1. Zr₁₂Nb₃Ga₄Si₈ in #164: ML-r2SCAN predicted bandgap 0.00 eV
2. CsLiTa₆Se₆ in #109: ML-r2SCAN predicted bandgap 0.00 eV
3. BeLuAlTiO₆ in #14: ML-r2SCAN predicted bandgap 3.62 eV
4. Sn₂O(SO₄) in #114: ML-r2SCAN predicted bandgap 4.08 eV
5. AuPd4In6 in P-6m2: ML-r2SCAN predicted bandgap 0.00 eV
6. YTa₆Zn₅W in #65: ML-r²SCAN+rVV10 predicted bandgap 0.00 eV
7. Y₄PdGa₁₂ in #229: ML-r2SCAN predicted bandgap 0.00 eV
8. K₂AgRuBr₆ in #12: ML-r²SCAN+rVV10 predicted bandgap 0.41 eV